Estimated by a model fitted to DFT

compound & symmetry & system & method & remark & result \\
\hline
3C-SiC & F$\bar{4}$3m & silicon-vacancy-assisted migration of silicon-site copper, q=-2 & surrogate hybrid DFT (HSE06) & - & migration barrier 3.83 eV \\
bixbyite In2O3 & Ia-3 & P on O's site next to Zr on In's site & ML-estimated hybrid DFT (HSE06) & shallow levels aren't counted & transition level ε(4+/2+) measured from the VBM 1.3 eV \\
monoclinic ZrO$_2$ & P2$_1$/c & As$_\text{O}$-N$_\text{O}$ pair & estimated hybrid DFT (HSE06) & - & pairing energy (positive means attraction) for (As$_\text{O}$-N$_\text{O}$)$^{2+}$ formed from As$_\text{O}^{3+}$ + N$_\text{O}^{-}$ 2.45 eV \\
cubic InP & F$\bar{4}$3m & As$_\text{P}$-Sr$_\text{In}$ pair & estimated hybrid DFT (HSE06) & - & pairing energy (positive means attraction) for (As$_\text{P}$-Sr$_\text{In}$)$^{+}$ formed from As$_\text{P}^{0}$ + Sr$_\text{In}^{+}$ 0.21 eV \\
rutile SnO$_2$ & P4$_2$/mnm & Pd$_\text{i}$ migration, q=0 & ML-DFT (r2SCAN) & - & migration barrier 0.33 eV \\
c-Si & - & Fe$_\text{i}$-Si$_\text{i}$ pair & ML-hybrid DFT (HSE06) & shallow levels aren't counted & transition level ε(2+/+) measured from the VBM 0.15 eV \\
o-HfO$_2$ & Pca2$_1$ & Be$_\text{Hf}$-Ta$_\text{Hf}$ pair & ML-predicted hybrid DFT (HSE06) & shallow levels aren't counted & transition level ε(0/−) measured down from the CBM 4.8 eV \\
wurtzite BeO & P6$_3$mc & Re$_\text{i}$ migration, q=+3 & ML-DFT (r2SCAN) & - & migration barrier 2.56 eV \\
alpha-quartz SiO2 & P3221 & P on Si's site next to interstitial Li & surrogate hybrid DFT (HSE06) & shallow levels aren't counted & transition level ε(0/2−) measured from the VBM 7.59 eV \\
alpha-Al$_2$O$_3$ & - & Si$_\text{Al}$-Cl$_\text{i}$ pair & ML-predicted hybrid DFT (HSE06) & - & pairing energy (positive means attraction) for E$_F$ at the VBM -0.57 eV \\
rock salt MgO & Fm$\bar{3}$m & magnesium-vacancy-assisted migration of magnesium-site iron, q=-1 & estimated DFT (r2SCAN) & - & migration barrier 2.23 eV \\
rhombohedral perovskite LaAlO$_3$ & - & Re$_\text{Al}$-N$_\text{i}$ pair & surrogate hybrid DFT (HSE06) & - & pairing energy (positive means attraction) for (Re$_\text{Al}$-N$_\text{i}$)$^{3+}$ formed from Re$_\text{Al}^{3+}$ + N$_\text{i}^{0}$ 0.88 eV \\